Predictions of a model fitted to DFT for known or invented materials.

Task: estimate the ML-hybrid DFT (HSE06) result for GaSc2KS5 (P63/mmc).
Answer: estimated band gap 2.4 eV

Q: What does ML-hybrid DFT (HSE06) give for Rb2CuNiCl6 (I4/mmm)?
A: The estimated band gap is 2.3 eV.

Q: What does ML-hybrid DFT (HSE06) give for CdLiNaGeO4 (P-1)?
A: The estimated band gap is 3.9 eV.

Q: What does ML-hybrid DFT (HSE06) give for BaRh2(SeO3)4 (P2/m)?
A: The estimated band gap is 3.2 eV.

Task: estimate the ML-hybrid DFT (HSE06) result for WNa2OBr5 (I4mm).
Answer: estimated band gap 2.3 eV

Q: What does ML-hybrid DFT (HSE06) give for Gd2Al4O9 (P63/mmc)?
A: The estimated band gap is 5.5 eV.

Q: What does ML-evGW0 give for ZnCd3In4Ag4Se12 (P2)?
A: The estimated band gap is 1.2 eV.

Q: What does ML-hybrid DFT (HSE06) give for Sr3Sn2 (P43212)?
A: The estimated band gap is 0.7 eV.

Task: estimate the ML-hybrid DFT (HSE06) result for CuIn4As3Te2 (I-4m2).
Answer: estimated band gap 0.5 eV

Q: What does ML-hybrid DFT (HSE06) give for GaY2Ca3As3Se3 (Pmm2)?
A: The estimated band gap is 0.7 eV.

Q: What does ML-GW (G0W0@r2SCAN) give for CsNbTeO6 (P4122)?
A: The estimated band gap is 4.5 eV.

Task: estimate the ML-hybrid DFT (HSE06) result for Cd2AgBTe4 (I-42m).
Answer: estimated band gap 1.7 eV